However they are worded, all statements below give machine-learned estimates of the named method's results, not calculations or measurements. Some random noise has been added.

System: the Ti-Sr pair (TiSi–SrSi) in diamond cubic Si (Fd-3m); functional: estimated DFT-HSE06; association energy (neutral pair from neutral constituents, isolated defects minus complex): 2.4 eV.
As for an interface between Pt and Si(100) containing Zn occupying one Si site (remark: an idealized interface), the segregation energy per atom (most stable interface position minus a position inside the semiconductor) with estimated DFT-r2SCAN comes out at -2.01 eV.
The estimated DFT-r2SCAN value of the interface segregation energy (referenced to the dopant inside the semiconductor, negative if the best interface site attracts it) for Ge on the Si sublattice placed at the Nb3Ge (A15)-on-Si(100) interface (remark: an idealized interface) is about -0.1 eV.
Here the association energy (neutral defects, positive if bound) for Bi on Al's site next to Se on N's site in wurtzite AlN is given by estimated DFT-HSE06 as -0.1 eV.
Estimated DFT-HSE06 interstitial trapping energy (energy before capture minus energy after, neutral charge states throughout) for the defect in Si made by adding an extra Al atom between lattice sites to the dopant-decorated vacancy Be3V: 3.7 eV.
We report the estimated DFT-r2SCAN relaxed film-substrate work of separation for an overlayer of Cu(001) on TaN(001) (rock salt structure) with 8.3e14 Mn atoms per square centimetre at the buried interface (remark: not checked against measurements) as 3.4 J m⁻².
For the E_bind (isolated defects minus complex) for neutral pair from neutral constituents for V(Ge)–C(i) in zinc-blende Si0.5Ge0.5 (F-43m, ordered alloy structure), the estimated DFT-HSE06 value is 3.55 eV.
Question: For Ir(001) bonded to RuO2(110) (rutile structure) with B impurities at 7.7e14 cm⁻² in between (remark: not checked against measurements), what is the relaxed interfacial work of separation in estimated DFT-r2SCAN? Answer: about 2.1 J m⁻².
The value we adopt for the estimated DFT-HSE06 attachment energy (one extra neutral interstitial joining a neutral cluster, positive if bound) of an extra S atom between lattice sites bound to a complex of one vacancy and three Sb on adjoining lattice sites in Si is about 1.7 eV.
According to estimated DFT-r2SCAN, the best-site segregation energy (interface minus semiconductor interior) for substitutional Si on the Ge site at the interface that Ge(111) forms with MoAl5 (relaxed from COD 1522874) (remark: an idealized interface) equals 0.17 eV.
Here the best-site segregation energy (interface minus semiconductor interior) for the As-on-Si substitution at an interface site in the VGe2/Si(100) stack (remark: an idealized interface) is given by estimated DFT-r2SCAN as -1.18 eV.
With exchange and correlation described by estimated DFT-HSE06, the E_bind (neutral defects, > 0 is attractive) for the Sn_Zn-Ta_Zn complex in zinc-blende ZnS is about 1.5 eV.
The value we adopt for the estimated DFT-HSE06 cluster binding energy (isolated neutral vacancy and dopants minus the neutral cluster) of the SSnV cluster in Ge is 3.06 eV.
The predicted association energy (positive if bound) for neutral defects for a vacancy of In next to interstitial Co in zinc-blende InP (F-43m), using estimated DFT-HSE06, is 3.62 eV.
The estimated DFT-HSE06 prediction for the E$_{bind}$ (isolated defects minus complex) for neutral defects of As on O's site next to Sb on O's site in rutile GeO2 (P42/mnm) is 0.7 eV.
The estimated DFT-r2SCAN prediction for the relaxed work of separation (cost per unit area of detaching the film, with the impurity on the more favourable face) of In(101) on Nb-ended Nb2AlC(0001) (211 MAX structure) with 4.0 atoms of F per square nanometre where the two meet (remark: not checked against measurements) is about 1.9 J m⁻².
Estimated DFT-r2SCAN predicts the interface segregation energy for the amorphous Ho2Si2O7/Si(100) interface with the C_Si substitutional defect (remark: an idealized interface; a learned potential made the glass) to be -1.1 eV.
For the Na_i defect at the buried interface of HfB2-covered Si(100) (remark: an idealized interface), the segregation energy (dopant energy at the best interface site minus that inside the semiconductor) at the estimated DFT-r2SCAN level of theory is -1.5 eV.
